Surrogate-model predictions

estimated r2SCAN+rVV10 gives Li(110) on a BaO-terminated BaTiO₃(001) substrate (remark: this method failed a lab check: a work of adhesion's change between two substrates) an ideal work of separation (W_sep) of 0.52 J/m2. estimated r2SCAN+rVV10 gives the PdSb₂(110) [Pa3̄]/NbN(100) [Fm3̄m] interface a separation work of 1.53 J/m2. estimated r2SCAN+rVV10 predicts that the Pt₂B(0001) [P6₃/mmc]/Mo₂GaC(0001) [P6₃/mmc] interface has a separation work of 5.5 J/m2. estimated r2SCAN+rVV10 gives Rh(001) on a MgF₂(100) substrate (remark: this method failed a lab check: a work of adhesion's change between two substrates) an ideal work of separation (W_sep) of 0.56 J/m2. estimated r2SCAN+rVV10 gives Sr(001) on MoSi2(110) (molybdenum disilicide structure) (remark: this method has passed no lab check, and failed one on pairs that react) an ideal work of separation (W_sep) of 1.5 J/m2. estimated r2SCAN+rVV10 predicts that the Pa(110) [I4/mmm]/InBi(102) [P4/nmm] interface has a separation work of 1.78 J/m2. estimated r2SCAN+rVV10 gives Na(110) on an OsB₂(210) substrate (remark: this method has passed no lab check, and failed one on pairs that react) an ideal work of separation (W_sep) of 1.77 J/m2. estimated r2SCAN+rVV10 predicts that P63/mmc Be(0001) on Fm-3m LaBi(100) has a separation work of 1.41 J/m2. estimated r2SCAN+rVV10 gives P4/nmm CuMnAs(100) on R-3m RbPrSe2(0001) (remark: this method failed a lab check: work of separation) a separation work of 0.34 J/m2. estimated r2SCAN+rVV10 gives Fddd TiGe2(111) on Pmn21 TaIrTe4(001) a separation work of 0.51 J/m2. estimated r2SCAN+rVV10 predicts that Im-3m W(110) on F-43m BeTe(111)B (remark: this method failed a lab check: work of separation) has a separation work of 1.87 J/m2. estimated r2SCAN+rVV10 gives the V₃B₄(110) [Immm]/BaZrO₃(100) [Pm3̄m] interface (remark: this method failed a lab check: work of separation) a separation work of 2.42 J/m2. estimated r2SCAN+rVV10 predicts that the WTe₂(001) [Pmn2₁]/AlSb(110) [F4̄3m] interface (remark: this method failed a lab check: work of separation) has a separation work of 0.2 J/m2. estimated r2SCAN+rVV10 gives the Zr₃Al₃C₅(0001) [P6₃/mmc]/Dy(101̄0) [P6₃/mmc] interface a separation work of 2.89 J/m2. estimated r2SCAN+rVV10 predicts that the Ni₃Si(110) [Pm3̄m]/YNi₂(110) [Fd3̄m] interface has a separation work of 4.9 J/m2. estimated r2SCAN+rVV10 gives the Mo₂GaC(101̄2) [P6₃/mmc]/Ti₂AlN(101̄0) [P6₃/mmc] interface a separation work of 3.36 J/m2. estimated r2SCAN+rVV10 gives the Ni₂Si(001) [Pnma]/MoO₂(001) [P4₂/mnm] interface a separation work of 2.2 J/m2. estimated r2SCAN+rVV10 gives the Cu(111) [Fm3̄m]/ScTaO₄(110) [P2/c] interface (remark: this method failed a lab check: work of separation) a separation work of 0.79 J/m2. estimated r2SCAN+rVV10 gives Fm-3m Ca(110) on I-42d MgGeP2(110) (remark: this method failed a lab check: work of separation) a separation work of 2.21 J/m2. estimated r2SCAN+rVV10 gives the Pt₃Ge(101) [I4/mcm]/SnSe(100) [Pnma] interface (remark: this method failed a lab check: work of separation) a separation work of 1.23 J/m2. estimated r2SCAN+rVV10 gives the Co₂B(211) [I4/mcm]/BaAg₅(112̄1) [P6/mmm] interface a separation work of 2.34 J/m2. estimated r2SCAN+rVV10 predicts that Fm-3m TbAs(100) on I4/mmm K2MgH4(001) (remark: this method failed a lab check: work of separation) has a separation work of 0.6 J/m2. estimated r2SCAN+rVV10 gives the Nb₃Al₂C(110) [P4₁32]/Ag(111) [Fm3̄m] interface a separation work of 2.58 J/m2. estimated r2SCAN+rVV10 gives the Cu₂ZnSiTe₄(001) [I4̄2m]/Ba₂MgWO₆(100) [Fm3̄m] interface a separation work of 1.15 J/m2.